1. PdSi on GaN(0001): ML-r2SCAN with HSE06 band edges (remark: this method failed a lab check) n-type SBH 0.99 eV
2. LaGa2 on H-terminated diamond(001): ML-r2SCAN with HSE06 band edges (remark: this method failed a lab check) n-type SBH 3.62 eV
3. TaSi2/β-Ga2O3(-201): ML-r2SCAN with HSE06 band edges (remark: this method failed a lab check) n-type SBH -0.01 eV
4. ZrIr2/InP(001): ML-r2SCAN with HSE06 band edges (remark: this method failed a lab check) n-type SBH 0.28 eV
5. YIn/SiGe(001): ML-r2SCAN with HSE06 band edges (remark: this method failed a lab check) n-type SBH 0.33 eV
6. MoPt2Si3 on InP(110): ML-r2SCAN with HSE06 band edges (remark: this method failed a lab check) n-type SBH 0.37 eV
7. V2AlC/SiGe(001): ML-r2SCAN with HSE06 band edges (remark: this method failed a lab check) n-type SBH 0.61 eV
8. CuS/SiGe(001): ML-r2SCAN with HSE06 band edges (remark: this method failed a lab check) n-type SBH 0.55 eV
9. ReO3 on ZnS(001): ML-r2SCAN with HSE06 band edges (remark: this method failed a lab check) n-type SBH 2.30 eV
10. NbIr3/SiGe(001): ML-r2SCAN with HSE06 band edges (remark: this method failed a lab check) n-type SBH 0.70 eV
11. La2Ni3/N-terminated diamond(110): ML-r2SCAN with HSE06 band edges (remark: this method failed a lab check) n-type SBH 2.52 eV
12. AuSb2/AlAs(110): ML-r2SCAN with HSE06 band edges (remark: this method failed a lab check) n-type SBH 1.02 eV
13. TaIr/H-terminated diamond(001): ML-r2SCAN with HSE06 band edges (remark: this method failed a lab check) n-type SBH 4.58 eV
14. ZrVSi on AlN(000-1): ML-r2SCAN with HSE06 band edges (remark: this method failed a lab check) n-type SBH 2.63 eV
15. HfGa3/ZnSe(001): ML-r2SCAN with HSE06 band edges (remark: this method failed a lab check) n-type SBH 0.89 eV
16. Hf2Pd/Si(110), with Al segregated at the interface: ML-r2SCAN with HSE06 band edges (remark: this method failed a lab check) n-type SBH 0.39 eV
17. HfOs on AlGaN2(10-10): ML-r2SCAN with HSE06 band edges (remark: this method failed a lab check) n-type SBH 1.43 eV
18. Nb4N5/ZnO(10-10): ML-r2SCAN with HSE06 band edges (remark: this method failed a lab check) n-type SBH -0.07 eV
19. Mo2C/diamond(111): ML-r2SCAN with HSE06 band edges (remark: this method failed a lab check) n-type SBH 4.31 eV
20. NiSb/diamond(001): ML-r2SCAN with HSE06 band edges (remark: this method failed a lab check) n-type SBH 4.48 eV
21. Mo2N/F-terminated diamond(111): ML-r2SCAN with HSE06 band edges (remark: this method failed a lab check) n-type SBH 0.90 eV
22. HfPt3 on Ge(111): ML-r2SCAN with HSE06 band edges (remark: this method failed a lab check) n-type SBH 0.66 eV
23. Cu3Se2/InAs(110): ML-r2SCAN with HSE06 band edges (remark: this method failed a lab check) n-type SBH -0.34 eV
24. HfGa3/GaN(000-1): ML-r2SCAN with HSE06 band edges (remark: this method failed a lab check) n-type SBH 0.72 eV